Estimates for ideal, clean interfaces

Q: What does ML-estimated r²SCAN+rVV10 give for Tl(0001) in contact with rhombohedral oxyfluoride-structured YOF(0001) (remark: this method failed a lab check: a work of adhesion's change between two substrates)?
A: The work of separation (WoS) is 0.37 J/m².

Q: What does ML-estimated r²SCAN+rVV10 give for tetragonal Sn(110) on an orthorhombic As2SO6(001) substrate (remark: this method failed a lab check: work of separation)?
A: The work of interfacial separation is 0.29 J/m².

Task: estimate the ML-estimated r²SCAN+rVV10 result for Fd-3m YPt2(111) on P63mc GaN(10-10) (remark: this method failed a lab check: work of separation).
Answer: work of interfacial separation 2.5 J/m²

Q: What does ML-estimated r²SCAN+rVV10 give for TaN(11-20) [P-62m] on a cubic ZnTe(100) substrate (remark: this method failed a lab check: work of separation)?
A: The work of interfacial separation is 0.58 J/m².

Task: estimate the ML-estimated r²SCAN+rVV10 result for tetragonal Ca4As2O(001) on a tetragonal TlAlF4(001) substrate.
Answer: work of interfacial separation 0.54 J/m²

Q: What does ML-estimated r²SCAN+rVV10 give for Pm-3m ScRh3(111) on R-3m PtTe(0001)?
A: The work of interfacial separation is 2.04 J/m².

Q: What does ML-estimated r²SCAN+rVV10 give for inverse perovskite Ti3InN(111) on a cubic FeNi3(111) substrate?
A: The work of interfacial separation is 4.58 J/m².

Q: What does ML-estimated r²SCAN+rVV10 give for cubic RuAl(100) on a D019 Ti3Al(10-10) substrate?
A: The work of interfacial separation is 6.41 J/m².

Q: What does ML-estimated r²SCAN+rVV10 give for Be(0001) in contact with rutile-structured MgF2(100) (remark: this method failed a lab check: a work of adhesion's change between two substrates)?
A: The work of separation (WoS) is 0.26 J/m².

Q: What does ML-estimated r²SCAN+rVV10 give for cubic CaO(100) on a cubic RuSi(100) substrate?
A: The work of interfacial separation is 1.49 J/m².

Q: What does ML-estimated r²SCAN+rVV10 give for hexagonal Na3As(10-10) on a rhombohedral CaCO3(0001) substrate?
A: The work of interfacial separation is 0.77 J/m².

Task: estimate the ML-estimated r²SCAN+rVV10 result for hexagonal Nb3Se4(11-20) on a tetragonal Sr4As2O(001) substrate (remark: this method failed a lab check: work of separation).
Answer: work of interfacial separation 0.65 J/m²

Task: estimate the ML-estimated r²SCAN+rVV10 result for Pb(001) in contact with rock salt-structured LiF(001) (remark: this method failed a lab check: a work of adhesion's change between two substrates).
Answer: work of separation (WoS) 0.23 J/m²

Task: estimate the ML-estimated r²SCAN+rVV10 result for P63/mmc Tc(0001) on I4/mcm TiSb2(110).
Answer: work of interfacial separation 3.01 J/m²

Task: estimate the ML-estimated r²SCAN+rVV10 result for face-centered cubic Au(110) on a trigonal GaPO4(0001) substrate (remark: this method failed a lab check: work of separation).
Answer: work of interfacial separation 1.24 J/m²

Task: estimate the ML-estimated r²SCAN+rVV10 result for cubic GaAs(110) on a cubic ZnS(100) substrate.
Answer: work of interfacial separation 0.51 J/m²

Task: estimate the ML-estimated r²SCAN+rVV10 result for tetragonal ZnSnP2(110) on a cubic ErNiSb(110) substrate.
Answer: work of interfacial separation 1.74 J/m²

Q: What does ML-estimated r²SCAN+rVV10 give for cubic TiPtGe(110) on a cubic GaSb(100) substrate?
A: The work of interfacial separation is 1.99 J/m².

Task: estimate the ML-estimated r²SCAN+rVV10 result for inverse perovskite Ti3InN(100) on a monoclinic Ni3Sn4(100) substrate.
Answer: work of interfacial separation 3.36 J/m²

Task: estimate the ML-estimated r²SCAN+rVV10 result for hexagonal LaCu2(10-11) on a L12 ThRh3(100) substrate.
Answer: work of interfacial separation 3.93 J/m²

Task: estimate the ML-estimated r²SCAN+rVV10 result for orthorhombic PtGe(011) on a hexagonal Tm(10-10) substrate.
Answer: work of interfacial separation 3.97 J/m²

Task: estimate the ML-estimated r²SCAN+rVV10 result for Sc(0001) in contact with Hf-terminated aluminium diboride-structured HfB2(0001) (remark: this method has passed no lab check, and failed one on pairs that react).
Answer: work of separation (WoS) 3.71 J/m²

Task: estimate the ML-estimated r²SCAN+rVV10 result for orthorhombic PdGe(101) on a C11b TaNi2(112) substrate.
Answer: work of interfacial separation 3.45 J/m²

Q: What does ML-estimated r²SCAN+rVV10 give for cubic LuMg(110) on an orthorhombic ZnGeN2(100) substrate (remark: this method failed a lab check: work of separation)?
A: The work of interfacial separation is 3.25 J/m².

Q: What does ML-estimated r²SCAN+rVV10 give for hexagonal Hf5Ge3(10-10) on a hexagonal Zn(10-10) substrate?
A: The work of interfacial separation is 3.13 J/m².

Q: What does ML-estimated r²SCAN+rVV10 give for cubic VN(100) on a hexagonal LaGa2(0001) substrate?
A: The work of interfacial separation is 1.93 J/m².

Task: estimate the ML-estimated r²SCAN+rVV10 result for bct In(110) on a tetragonal Mo5Ge3(100) substrate.
Answer: work of interfacial separation 1.78 J/m²

Q: What does ML-estimated r²SCAN+rVV10 give for hexagonal close-packed Os(0001) on a monoclinic MoTe2(001) substrate?
A: The work of interfacial separation is 1.59 J/m².

Q: What does ML-estimated r²SCAN+rVV10 give for orthorhombic RuP2(010) on a tetragonal Ca2ZnN2(001) substrate?
A: The work of interfacial separation is 0.84 J/m².

Task: estimate the ML-estimated r²SCAN+rVV10 result for I4/mcm V5Si3(101) on Fddd Sc2Te3(001) (remark: this method failed a lab check: work of separation).
Answer: work of interfacial separation 1.77 J/m²

Q: What does ML-estimated r²SCAN+rVV10 give for cubic KMgF3(100) on a hexagonal BaAgP(10-10) substrate?
A: The work of interfacial separation is 0.36 J/m².

Q: What does ML-estimated r²SCAN+rVV10 give for orthorhombic Ni2Si(101) on a body-centered cubic Mo(111) substrate?
A: The work of interfacial separation is 4.55 J/m².